SmCdCo3Sn2P4 in Pmc21 / ML-HSE06 (remark: 4f levels left out) / estimated electronic band gap 0.00 eV
junction between AlAs and In₀.₀₆₂₅Al₀.₃₁₂₅Ga₀.₆₂₅As, strained to In₀.₁₈₇₅Al₀.₈₁₂₅As (001) / ML-HSE06 with spin–orbit coupling (remark: this method failed a lab check) / conduction band step from AlAs to In₀.₀₆₂₅Al₀.₃₁₂₅Ga₀.₆₂₅As -0.01 eV
MoO₆Ra₂Zr in P-1, triclinic / ML-r2SCAN+U and HSE06 / ε_s 35.2
La₂O₄SiTe in Pbcm, orthorhombic, point defect Ca_La / an ML model of the study of a defect (r2SCAN, against HSE06's band edges, with one trapped carrier's self-interaction removed) (remark: further charges may be stable) / energy of formation of the defect with the Fermi energy at the gap centre, in the growth limit that favours it -0.40 eV
Ag₂C₃Cr₃Hf₄O₂₄ in C2, monoclinic / ML-r2SCAN / electronic dielectric constant 3.89
F-43m BeTe(110) on P-3m1 HfSe2(0001) / ML-r2SCAN+rVV10 with HSE06 band edges / valence band step from HfSe₂ to BeTe 0.26 eV
P-62m TaN(11-20) on I-42d AgGaS2(101) / ML-r2SCAN+rVV10 with HSE06 band edges (remark: this method failed a lab check) / n-type Schottky barrier height 1.51 eV
junction between SrSn₀.₇₅Ti₀.₂₅O₃ and SrHf₀.₅Sn₀.₅O₃, strained to PrScO₃ (001) / an ML model of a dielectric-dependent hybrid with spin–orbit coupling (remark: this method failed a lab check) / valence band step from SrHf₀.₅Sn₀.₅O₃ to SrSn₀.₇₅Ti₀.₂₅O₃ 0.31 eV
Hf2Rh5As in Pbam / ML-r2SCAN / estimated electronic band gap 0.00 eV
amorphous S₃₉Sb₂₆Se₃₅ / ML-HSE06 (remark: a learned potential made the glass) / estimated band gap (tail states excluded) 1.72 eV
amorphous Ge11Ga10Se79 / an ML model of a learned potential / mass density ρ_m 4.18 g/cm³
amorphous Co₆₈Fe₁₃Nb₁₉ / ML-r2SCAN (remark: a learned potential made the glass) / material density 8.77 g/cm³